Pa9NbO25 (I-4, #82); ML-HSE06; electronic contribution to the dielectric constant: 4.78
La4CuHSe4O4 (P6_3, #173); ML-r²SCAN and HSE06; electronic contribution to the dielectric constant: 6.00
Li2AlSbSe4 (I-4, #82); ML-r2SCAN; electronic contribution to the dielectric constant: 6.32
Ca(OH)Cl (P63mc); ML-HSE06; electronic contribution to the dielectric constant: 2.69
SrCu4S3 (Cmcm, #63); ML-r2SCAN; high-frequency dielectric constant ε∞ (r2SCAN): 9.3
BaAgScSe3 (P-1, #2); ML-r2SCAN; high-frequency dielectric constant ε∞ (r2SCAN): 7.49
ordered AgInSe1.5Te0.5 (C2, #5); ML-r²SCAN and r²SCAN+rVV10; electronic contribution to the dielectric constant: 8.7
SrBr2 (Pnma); ML-HSE06; electronic contribution to the dielectric constant: 3.22
BaMoF7 (P2_1/m, #11); ML-r²SCAN+U and HSE06; electronic contribution to the dielectric constant: 2.50
ScSi2O6 (P3); ML-HSE06; electronic contribution to the dielectric constant: 2.65
Cs3MoO5 (Ibam); ML-HSE06; electronic contribution to the dielectric constant: 2.89
KCuCO3 (C2/m, #12); ML-r²SCAN and HSE06; electronic contribution to the dielectric constant: 2.65
MgTi5O12 (P1, #1); ML-HSE06; electronic contribution to the dielectric constant: 4.92
AgGa3Sb2S2 (P-4m2, #115); ML-r2SCAN; high-frequency dielectric constant ε∞ (r2SCAN): 11.0
Ag2CaO2 (C2/c, #15); ML-r2SCAN; electronic contribution to the dielectric constant: 5.50
Sr6Y2Fe4O15 (P2/c, #13); ML-HSE06; electronic contribution to the dielectric constant: 3.77
SrCu3V2O8(OH)2 (C2/m, #12); ML-HSE06; electronic contribution to the dielectric constant: 3.87
Cd2ZnSe3 (Cmc2_1, #36); ML-HSE06; electronic contribution to the dielectric constant: 5.97
CuZn2GaSe4 (P-42m, #111); ML-HSE06; electronic contribution to the dielectric constant: 6.76
Sr5Ru3H16 (Imm2); ML-r2SCAN; electronic contribution to the dielectric constant: 4.72
KSr4SiS4 (Pban, #50); ML-r2SCAN; high-frequency dielectric constant ε∞ (r2SCAN): 4.82
RbTi2F7 (P2/m); ML-HSE06; electronic contribution to the dielectric constant: 2.30
K8Y7ScTe16 (R-3m, #166); ML-r2SCAN; high-frequency dielectric constant ε∞ (r2SCAN): 6.05
BaSrNa2Se2F2 (P4mm); ML-HSE06; electronic contribution to the dielectric constant: 3.62
Y3Ho3Mn2In2S14 (P-1, #2); ML-HSE06; electronic contribution to the dielectric constant: 5.98
Ca2LaSbO6 (Fm-3m, #225); ML-r2SCAN; electronic contribution to the dielectric constant: 3.81
HfZr4SnO12 (P2_12_12, #18); ML-r2SCAN; high-frequency dielectric constant ε∞ (r2SCAN): 4.76
InCrNbO7 (P-3); ML-HSE06; electronic contribution to the dielectric constant: 4.07
SrLaGa3OS6 (P21); ML-r2SCAN; electronic contribution to the dielectric constant: 4.99
InC4N2Sc4Br3 (C2/c, #15); ML-r²SCAN and r²SCAN+rVV10; electronic contribution to the dielectric constant: 6.21
Tm4Ga3BiMo4O24 (Cc, #9); ML-r2SCAN; electronic contribution to the dielectric constant: 4.65
BaB2(TeO3)4 (P-1, #2); ML-r²SCANh; electronic contribution to the dielectric constant: 3.58